formula	symmetry	method	ionization energy [eV]
MgSn2S5(110) slab	No. 63	ML-PBEsol	6.31